Estimates for ideal, clean interfaces

{"compound": "hexagonal Zn (0001) on top of MAX-phase Ti2GaN (0001)", "method": "ML-estimated r2SCAN+rVV10", "work of separation [J/m²]": 3.36}
{"compound": "β′-TaRu (101) on top of trigonal IrGe4 (10-11)", "method": "ML-estimated r2SCAN+rVV10", "work of separation [J/m²]": 3.35}
{"compound": "CsCl-type TlCl (100) on top of tetragonal InGaP2 (112) [zincblende (110)]", "method": "ML-estimated r2SCAN+rVV10", "work of separation [J/m²]": 0.42}
{"compound": "tetragonal WB (112) on top of δ-NbN (100)", "method": "ML-estimated r2SCAN+rVV10", "work of separation [J/m²]": 3.35}